Estimates, from a fitted model

For each compound: ML-estimated band gap [eV]; ML-estimated shear modulus [GPa]; ML-estimated formation enthalpy [eV per atom]; ML-estimated Debye θ [K]
K0.92Cs0.08Br: 7.06, 7.3, -2.04, 160
Ba2YVO6: 2.74, 63, -3.29, 430
KTaSiS5: 1.98, 16.7, -1.13, 230
MoRbCl: 1.88, 13.1, -1.00, 180
Ba1.92Sr0.08NiWO6: 3.21, 76, -2.62, 410
InAgSeO: 1.18, 25.5, -0.85, 200
LiMgP0.96Sb0.04: 2.02, 42.1, -0.89, 550
LaSi2Sb2As4: 0.68, 28.4, -0.44, 250
Sm2GeTe5: 0.43, 22.2, -1.08, 190
Sr(MnN)2: 0.99, 61, -0.69, 420
BaZnSnF6: 5.12, 22.7, -3.02, 270
NbCuS3 (Pnma): 1.05, 23.2, -0.86, 270
Ga2SiPbSe5.76S0.24: 2.20, 17.3, -0.65, 190
Ba3Ag2Ge2Se8: 1.90, 18.6, -1.16, 190
Sm2Te0.03S2.97: 2.58, 38.4, -2.34, 290
La4InErS9: 2.20, 32.0, -2.15, 280
TeSb2O6 (P-1): 3.35, 36.3, -1.38, 300
Zn2P0.85As0.15N3: 3.65, 97, -0.60, 620
TeAsBr: 1.47, 12.6, -0.24, 160
GaN0.1P0.9: 1.95, 56, -0.49, 440
Ca4Mg2AlN5: 3.12, 56, -1.13, 550
AlAuO3 (Pnma): 2.71, 77, -1.72, 420
Fe0.8Eu1.2SiO4: 2.36, 51, -2.99, 420
LiCaH3 (Pm-3m): 3.80, 52, -0.59, 760